Machine-learning estimates, not calculations

{"formula": "TaN (101̄0) [P6̄2m]/Cd (0001) interface", "xc": "ML-r2SCAN+rVV10", "work of separation (WoS) [J/m^2]": 2.2}
{"formula": "Fe₃O₄ (100)/HoTe (100) interface", "xc": "ML-r2SCAN+rVV10", "work of separation (WoS) [J/m^2]": 2.1}
{"formula": "Pm-3m Cu3Au(111) on Pm-3m TiTc(100)", "xc": "ML-r2SCAN+rVV10", "work of separation (WoS) [J/m^2]": 3.4}
{"formula": "Fe₃O₄ (100)/Ni₃Se₂ (101̄1) interface", "xc": "ML-r2SCAN+rVV10", "work of separation (WoS) [J/m^2]": 1.3}
{"formula": "Cu₃TaTe₄ (100)/PdSe (001) interface", "xc": "ML-r2SCAN+rVV10", "work of separation (WoS) [J/m^2]": 1.1}
{"formula": "WN (0001)/CuAu₃ (111) interface", "xc": "ML-r2SCAN+rVV10", "work of separation (WoS) [J/m^2]": 4.3}
{"formula": "Ni (111)/RbF (100) interface", "xc": "ML-r2SCAN+rVV10", "remark": "this method failed a lab check: work of separation", "work of separation (WoS) [J/m^2]": 0.3}
{"formula": "P4/nmm PaAs2(001) on I4/mcm Mo2B(001)", "xc": "ML-r2SCAN+rVV10", "work of separation (WoS) [J/m^2]": 3.9}
{"formula": "NbIr (110)/ScF₃ (100) interface", "xc": "ML-r2SCAN+rVV10", "remark": "this method failed a lab check: work of separation", "work of separation (WoS) [J/m^2]": 0.9}
{"formula": "Cmcm Pd3S(001) on P21/m MoTe2(001)", "xc": "ML-r2SCAN+rVV10", "work of separation (WoS) [J/m^2]": 1.3}
{"formula": "TiSe₂ (0001)/MgBr₂ (0001) interface", "xc": "ML-r2SCAN+rVV10", "remark": "this method failed a lab check: work of separation", "work of separation (WoS) [J/m^2]": 0.2}
{"formula": "Ca(001) on Li2CO3(001) (zabuyelite structure)", "xc": "ML-r2SCAN+rVV10", "remark": "this method failed a lab check: a work of adhesion's change between two substrates", "interfacial cleavage energy [J/m^2]": 0.6}
{"formula": "YAlO₃ (100)/t-HfO₂ (100) interface", "xc": "ML-r2SCAN+rVV10", "work of separation (WoS) [J/m^2]": 2.4}
{"formula": "SrPd₅ (101̄0)/NdPt₂ (100) interface", "xc": "ML-r2SCAN+rVV10", "work of separation (WoS) [J/m^2]": 3.5}
{"formula": "TiSi₂ (010) [Cmcm]/Y₃Ge₅ (011) interface", "xc": "ML-r2SCAN+rVV10", "work of separation (WoS) [J/m^2]": 2.3}
{"formula": "PtSb (101̄1)/TaAs₂ (201̄) interface", "xc": "ML-r2SCAN+rVV10", "work of separation (WoS) [J/m^2]": 1.8}
{"formula": "MoSe₂ (0001)/Al₄C₃ (0001) interface", "xc": "ML-r2SCAN+rVV10", "work of separation (WoS) [J/m^2]": 0.6}
{"formula": "P63/mmc Be(10-10) on Fm-3m AcH2(111)", "xc": "ML-r2SCAN+rVV10", "work of separation (WoS) [J/m^2]": 1.6}
{"formula": "SrTl (100)/hexagonal MoS₂ (0001) interface", "xc": "ML-r2SCAN+rVV10", "remark": "this method failed a lab check: work of separation", "work of separation (WoS) [J/m^2]": 1.4}
{"formula": "TiO (201̄)/Mo₂N (001) interface", "xc": "ML-r2SCAN+rVV10", "work of separation (WoS) [J/m^2]": 4}
{"formula": "Pca21 Bi2MoO6(100) on Pnma Na2S5(110)", "xc": "ML-r2SCAN+rVV10", "work of separation (WoS) [J/m^2]": 0.5}
{"formula": "Pm-3m BaMoO3(110) on F-43m AlP(110)", "xc": "ML-r2SCAN+rVV10", "remark": "this method failed a lab check: work of separation", "work of separation (WoS) [J/m^2]": 1.8}
{"formula": "K₃AuO (110)/K₂Se₃ (100) interface", "xc": "ML-r2SCAN+rVV10", "work of separation (WoS) [J/m^2]": 0.6}
{"formula": "YCo₅ (101̄0)/Ni₃C (112̄3) interface", "xc": "ML-r2SCAN+rVV10", "work of separation (WoS) [J/m^2]": 4.1}
{"formula": "body-centered cubic W (111)/TiTc (111) interface", "xc": "ML-r2SCAN+rVV10", "work of separation (WoS) [J/m^2]": 8.3}
{"formula": "HfTe₅ (010)/TaB₂ (0001) interface", "xc": "ML-r2SCAN+rVV10", "work of separation (WoS) [J/m^2]": 1.5}
{"formula": "HfMo₂ (110)/Pt (111) interface", "xc": "ML-r2SCAN+rVV10", "work of separation (WoS) [J/m^2]": 5.9}
{"formula": "I41/amd SrCu2O2(100) on Fdd2 PdF4(010)", "xc": "ML-r2SCAN+rVV10", "work of separation (WoS) [J/m^2]": 3.4}
{"formula": "SnTe (110)/CdZnTe₂ (100) [zincblende (110)] interface", "xc": "ML-r2SCAN+rVV10", "work of separation (WoS) [J/m^2]": 0.6}
{"formula": "VC (001) (rock salt type) covered by Ir (001)", "xc": "ML-r2SCAN+rVV10", "remark": "this method has passed no lab check, and failed one on pairs that react", "interfacial cleavage energy [J/m^2]": 3.8}
{"formula": "Pa-3 PdAs2(100) on Cmce LaOS(201)", "xc": "ML-r2SCAN+rVV10", "remark": "this method failed a lab check: work of separation", "work of separation (WoS) [J/m^2]": 0.9}
{"formula": "P63/mmc TiSe(10-10) on P63mc CuI(10-10)", "xc": "ML-r2SCAN+rVV10", "remark": "this method failed a lab check: work of separation", "work of separation (WoS) [J/m^2]": 0.5}